Task: estimate the ML-r2SCAN meta-GGA result for Be1 Cd1 S2 in Pna21.
Answer: ε_∞ 5.30

Q: What does ML-r2SCAN meta-GGA give for Pd1 Se2 Th1 in P3m1?
A: The ε_elec from r2SCAN is 10.0.

Task: estimate the ML-r²SCAN+U and HSE06 result for Ba4 Mn1 O5 in I4/m.
Answer: ε_∞ 3.96

Task: estimate the ML-HSE06 hybrid DFT result for Ge1 Mg16 O26 Si1 Zn6 in P-1.
Answer: ε_∞ 3.19

Q: What does ML-HSE06, on the structure from r²SCAN give for Cr1 O27 Pt2 Rb2 Ti10 in Pmn21?
A: The ε_∞ is 4.71.

Q: What does ML-HSE06, on the structure from r²SCANh give for Hf1 Nb1 O4 in C2/m?
A: The HSE06 electronic dielectric constant is 4.70.

Q: What does ML-HSE06 hybrid DFT give for Li4PbO4 (lithium orthoplumbate) in Cmcm?
A: The ε_∞ is 3.46.

Q: What does ML-r2SCAN meta-GGA give for La2 Mg1 O14 Pa3 Rb1 Ti1 in P-1?
A: The ε_∞ is 4.16.

Task: estimate the ML-r2SCAN meta-GGA result for La(IO3)2·H2O in P-1.
Answer: ε_elec from r2SCAN 3.51

Task: estimate the ML-HSE06 hybrid DFT result for Ra9Zr3BiSF31 in R-3m.
Answer: ε_∞ 2.59

Task: estimate the ML-r²SCAN and HSE06 result for Al1 Li1 O6 Si2 in P21/c.
Answer: ε_∞ 2.67

Q: What does ML-r²SCAN and r²SCAN+rVV10 give for Rb1 S2 Tb1 in R-3m?
A: The ε_∞ is 4.52.

Task: estimate the ML-r²SCAN+U and HSE06 result for As2 Ni1 O24 P4 Ti4 in P-1.
Answer: ε_∞ 3.45

Task: estimate the ML-r2SCAN meta-GGA result for H2 O1 Zn1 in Cmc21.
Answer: ε_elec from r2SCAN 3.05

Task: estimate the ML-HSE06 hybrid DFT result for Rb4SiSnP4 in Fddd.
Answer: ε_∞ 5.07

Task: estimate the ML-r2SCAN meta-GGA result for Cu1 Dy2 O5 Sr1 in Pnma.
Answer: ε_∞ 4.54

Task: estimate the ML-HSE06 hybrid DFT result for AgSr2ReO6 in I4/m.
Answer: ε_∞ 5.01

Task: estimate the ML-r²SCAN0 result for Mg8 O16 Ra7 Sr1 in R-3.
Answer: ε_∞ 3.30

Q: What does ML-HSE06, on the structure from r²SCAN give for Bi1 Fe2 Gd1 O6 in Pmc21?
A: The HSE06 electronic dielectric constant is 5.94.

Q: What does ML-r2SCAN meta-GGA give for MgCl2 (magnesium dichloride) in Ibam?
A: The ε_elec from r2SCAN is 2.48.

Q: What does ML-r²SCAN and HSE06 give for AgCrO2 (silver chromium dioxide) in Pmna?
A: The ε_∞ is 5.80.

Q: What does ML-HSE06 hybrid DFT give for Ag2 Ba3 O15 Se5 in P21/m?
A: The ε_∞ is 3.19.

Q: What does ML-HSE06 hybrid DFT give for SrBeGeW3O13 in P-1?
A: The ε_∞ is 3.73.

Q: What does ML-HSE06 hybrid DFT give for CaMg26O27 in Fm-3m?
A: The ε_∞ is 2.96.